Formula, Space group, Functional, Static ε_r
Cs₃NaMo₂S₈, P3̄m1, ML-r2SCAN+rVV10 and PBEsol+U, 8
Ag₂Si₂O₅, Ccc2, ML-DFT-r2SCAN, 7
potassium thioantimonite, P2₁3, ML-r2SCAN and r2SCAN+rVV10, 8
Mg2VWO6, P1, "ML-r2SCAN+U+rVV10, with HSE06's ε∞", 18
Ca3(AsO4)2, P21/c, ML-DFT-r2SCAN, 10
In₂ZrS₃, P2₁/m, ML-r2SCAN and r2SCAN+rVV10, 43
ordered Bi₂Te₁.₅Se₁.₅, R3m, ML-r2SCAN and r2SCAN+rVV10, 62
LaInAg₂PoTe₃, C2, ML-r2SCAN and r2SCAN+rVV10, 20
ordered Hg₀.₅Mg₀.₅S, Pna2₁, ML-DFT-r2SCAN, 11
Cs₂AgNbPo₄, Fddd, ML-r2SCAN and r2SCAN+rVV10, 9
CaAl₂ZrN₄, Fmm2, ML-DFT-r2SCAN, 14
RbLuF₄, P2₁/c, ML-DFT-r2SCAN, 7